Estimates for ideal, clean interfaces

[ML-estimated r2SCAN+rVV10] HoMg(100)/cubic TaN(100): work of separation W_sep = 2.45 J m-2
[ML-estimated r2SCAN+rVV10] P63/mmc Hf3Al3C5(0001) on Pm-3m MgAg(100): work of separation W_sep = 2.38 J m-2
[ML-estimated r2SCAN+rVV10] Cr5B3(001)/VIr3(100): work of separation W_sep = 7.18 J m-2
[ML-estimated r2SCAN+rVV10] Os(0001)/AlPO4(0001) (remark: this method failed a lab check: work of separation): work of separation W_sep = 2.02 J m-2
[ML-estimated r2SCAN+rVV10] Pm-3m Pd3Sn(100) on C2/m CuAl(001): work of separation W_sep = 4.64 J m-2
[ML-estimated r2SCAN+rVV10] In2O3(01−12) (corundum type)–Pt(001) interface (remark: this method failed a lab check: a work of adhesion's change between two substrates): work of separation W_sep = 2.15 J m-2
[ML-estimated r2SCAN+rVV10] AlB2-type YSi2(10-11)/NdSe(100): work of separation W_sep = 1.18 J m-2
[ML-estimated r2SCAN+rVV10] FeNi(001)/Mn2Au(001): work of separation W_sep = 3.85 J m-2
[ML-estimated r2SCAN+rVV10] Ibam Ti6Ge5(010) on Pm-3n Nb3Te(100): work of separation W_sep = 3.39 J m-2
[ML-estimated r2SCAN+rVV10] cubic BN(110)/MgI2(0001): work of separation W_sep = 0.29 J m-2
[ML-estimated r2SCAN+rVV10] CaAgP(0001)/MgAl2Se4(0001): work of separation W_sep = 0.36 J m-2
[ML-estimated r2SCAN+rVV10] P63/mmc Os(0001) on Pm-3m KMgF3(100) (remark: this method failed a lab check: work of separation): work of separation W_sep = 0.64 J m-2